Surrogate-model predictions for materials that may not exist (not simulated directly):

Task: estimate the ML-HSE06+D3 result for trigonal AgLiNaCsTe₂ [P3m1, #156].
Answer: predicted direct gap E_g^dir 1.8 eV